All results below come from a machine-learned surrogate that estimates what the named method would give; none is a calculation or measurement. Some random noise has been added.

System: Os(0001) in contact with C-ended tungsten carbide-type WC(0001) across an interface containing Cl at 0.54 monolayer coverage (remark: not checked against measurements); functional: ML-estimated r2SCAN; relaxed interfacial work of separation: 0.32 J/m².
We consider Cu(111) deposited over Zr at a coverage of 1/4 ML on ilmenite-type ZnTiO3(0001) (remark: this method failed a lab check: a work of adhesion's change between two substrates), for which the ML-estimated r2SCAN+rVV10 relaxed film-substrate work of separation is about 3.25 J/m2.
ML-estimated r2SCAN+rVV10 work of separation for Rh(001) on quartz-type SiO2(0001) with an amount of O equivalent to 0.80 ML where the two meet (remark: this method failed a lab check: a work of adhesion's change between two substrates): 0.2 J/m2.
Modelling Pb(001) on B-ended NbB2(0001) (aluminium diboride structure) with B at 3.0 atoms per nm² where the two meet (remark: this method has passed no lab check, and failed one on pairs that react) with ML-estimated r2SCAN+rVV10, one finds that the relaxed adhesion energy (work per area to split the interface, minimized over which surface keeps the impurity) is 1.0 J/m².
According to ML-estimated r2SCAN+rVV10, the relaxed separation work for the Au(001)/bixbyite-type Sc2O3(110) junction incorporating H at an areal density of 5.9 nm^-2 (remark: this method failed a lab check: a work of adhesion's change between two substrates) equals about 1.0 J/m².
Question: For a film of Au(001) on B-ended NbB2(0001) (aluminium diboride structure) with S at 1/3 monolayer coverage at the interface (remark: this method has passed no lab check, and failed one on pairs that react), what is the relaxed interfacial work of separation in ML-estimated r2SCAN+rVV10? Answer: 1.1 J/m2.
